Q: What does ML-r2SCAN give for an orthorhombic In4Pd2Y5(031) slab in Pbam?
A: The surface energy per unit area is 1.16 J m-2.

Task: estimate the ML-r2SCAN+U result for monoclinic Pb5Ru3Pd2O20 in P2.
Answer: shear modulus 62 GPa

Q: What does ML-r2SCAN with HSE06's shift give for a-Ta0.9Ti0.1O0.933N1.011 (remark: a learned potential made the glass; this method failed a lab check)?
A: The estimated Tauc bandgap E_g is 3.12 eV.

Q: What does ML-r2SCAN+rVV10 give for a film of cubic CoSi(110) on tetragonal AlInAs2(100) [zincblende (110)] (remark: this method failed a lab check)?
A: The interfacial work of separation is 1.50 J m-2.

Task: estimate the ML-r2SCAN with HSE06 band edges result for a Ni antisite on the C site in orthorhombic Ni3Cd4Be2C3S12 in P212121 (remark: further charges may be stable).
Answer: acceptor ionization energy (-/0) 1.29 eV

Task: estimate the ML-HSE06 result for a native Se interstitial in trigonal Zn7BeSe8 in P3m1 (remark: further charges may be stable).
Answer: transition level ε(0/+) measured from the VBM 0.36 eV

Task: estimate the ML-r2SCAN with HSE06 band edges result for TiPt8 on InGaAs2(001) (remark: this method failed a lab check).
Answer: electron barrier height 0.03 eV

Task: estimate the ML-r2SCAN result for Zn and Zr on each other's sites in Zr3Zn2Ga3 in P63/mcm (charge: 0).
Answer: close anti-site pair energy 2.17 eV

Q: What does ML-r2SCAN with HSE06 band edges give for TiAl2 deposited on AlAs(001) (remark: this method failed a lab check)?
A: The electron barrier height is 0.69 eV.

Q: What does ML-r2SCAN give for tetragonal Cu3Zn9Si4 in P42/mmc (remark: without LO-TO splitting)?
A: The ω_max(Γ) is 356 cm^-1.

Q: What does ML-r2SCAN give for tetragonal Ag2Ho4SrGeS10 in I-4 (remark: 4f levels left out)?
A: The estimated band gap is 1.89 eV.

Task: estimate the ML-r2SCAN+U result for monoclinic HfPtSr2S6 in C2/m (calculated at 300 K).
Answer: κ_lat without phonon-isotope scattering 2.68 W m⁻¹ K⁻¹

Task: estimate the ML-r2SCAN on a learned potential's paths result for Sr migration by the vacancy mechanism in Sr15Cd7Fe2Se9O43 in C2 (charge: 2, path: the easiest).
Answer: activation barrier for hopping 1.62 eV

Task: estimate the ML-vdW-DF-cx result for MnCr9Se11F7 in Pmmm.
Answer: ΔE_f -1.14 eV per atom

Task: estimate the ML-r2SCAN result for monoclinic Ta2ScC3 in P2/m.
Answer: bulk resistivity at room temperature 22.0 μΩ cm

Task: estimate the ML model of a dielectric-dependent hybrid + spin-orbit coupling result for the β-Ga0.75Al1.25O3/β-Ga0.5Al1.5O3 interface, pseudomorphic on β-Ga2O3(−201) (remark: this method failed a lab check).
Answer: conduction-band edge of β-Al1.5Ga0.5O3 above that of β-Al1.25Ga0.75O3 0.18 eV